formula; space group; method; effective mass (holes) [mₑ]
Fr2K9TlBi3As; P-1; ML-r2SCAN+rVV10; 3.24
lanthanum magnesium manganese oxide La₂MgMnO₆; R3̄; ML-r2SCAN+U; 2.44
BKRb₂Sb₂; Ibam; ML-r2SCAN+rVV10; 1.00
yttrium copper hafnium sulfide YCuHfS₄; Imma; ML-r2SCAN; 0.75
calcium magnesium silver antimonide Ca₃Mg₂Ag₂Sb₄; P3̄m1; ML-r2SCAN+rVV10; 0.222
palladium indium fluoride PdInF₅; C2; ML-r2SCAN; 6.5
C₄H₅N₃; Cmc2₁; ML-r2SCAN+rVV10; 6.0
MgO₈TeZr₂; R3m; ML-r2SCAN; 3.5